Note: every value here is a machine-learned estimate of the named method's result; none was calculated or measured. Some random noise has been added.

The value we adopt for the ML-predicted r2SCAN work of separation of Re(0001) bonded to MoO2(010) (tugarinovite structure) with H at 0.85 monolayer coverage in between (remark: not checked against measurements) is about 0.1 J/m2.
In this work, the film-substrate work of separation (including relaxation, with the impurity remaining on the surface where it is more stable) for the K(110)/FeB-type TiSi(001) stack with H impurities at 1.2e15 cm⁻² between the layers (remark: not checked against measurements) at the ML-predicted r2SCAN level is 0.9 J/m².
In the case of Ni2B(112) (CuAl2 structure) coated with Au(001), with N at a coverage of 1.10 ML at the boundary (remark: this method has passed no lab check, and failed one on pairs that react), the relaxed interfacial work of separation from ML-predicted r2SCAN+rVV10 is 0.9 J/m2.
Checked the ML-predicted r2SCAN+rVV10 work of adhesion (energy per area to part the interface into relaxed surfaces, leaving the impurity where the energy is lower) for an overlayer of Sb(0001) on B-type pentoxide-type Ta2O5(100) with a sheet density of 1.0e15 S atoms per cm² at the buried interface (remark: this method failed a lab check: a work of adhesion's change between two substrates) and got about 0.3 J/m2.
For the interface between Bi(0001) and W-ended CuAl2-type W2B(001) containing Mg at a coverage of 0.86 ML (remark: not checked against measurements), we find the ML-predicted r2SCAN relaxed separation energy per unit area to be 1.67 J/m2.
For CoAl(110) in contact with tungsten carbide-type TaN(10-10) across an interface containing 11.9 atoms of C per square nanometre (remark: this method has passed no lab check, and failed one on pairs that react), ML-predicted r2SCAN+rVV10 gives the relaxed separation energy per unit area as 1.2 J/m2.
Checked the ML-predicted r2SCAN relaxed film-substrate work of separation for a layer of Cr(110) on a substrate of SrF2(111) (fluorite structure) with 0.39 ML of F sandwiched between them (remark: not checked against measurements) and got about 0.37 J/m2.
In this work, the work of separation (relaxed, with the impurity staying on whichever surface gives the lower energy) for the Os(0001)/C54-type TiSi2(010) stack with a sheet density of 4.9e14 F atoms per cm² between the layers (remark: not checked against measurements) at the ML-predicted r2SCAN level is about 1.7 J/m2.
If you need the impurity-modified work of separation for Sn(100) deposited over 11.8 atoms of S per square nanometre on caesium chloride-type RuSi(110) (remark: this method has passed no lab check, and failed one on pairs that react), ML-predicted r2SCAN+rVV10 gives 1.1 J/m².
For the Cu(111)/cuprite-type Cu2O(111) junction incorporating 1.2e15 atoms/cm² of H (remark: this method failed a lab check: a work of adhesion's change between two substrates), the relaxed adhesion energy (work per area to split the interface, minimized over which surface keeps the impurity) expected from ML-predicted r2SCAN+rVV10 is 0.92 J/m2.
